Rough figures, taken from calculations and perturbed at random

compound & case & method & remark & result \\
\hline
α-Al$_{2}$O$_{3}$ & Cl substituting for O & approximate DFT-HSE06 & the host may rearrange around Cl_O(-1) & transition level above valence band (+1/-1) 7.09 eV \\
baddeleyite-type HfO$_{2}$ & complex formed by Ta substituting for Hf and Sn substituting for Hf & approximate DFT-HSE06 & some electrons of Sn_Hf–Ta_Hf(-2) may be the host's own & transition level above valence band (-1/-2) 5.01 eV \\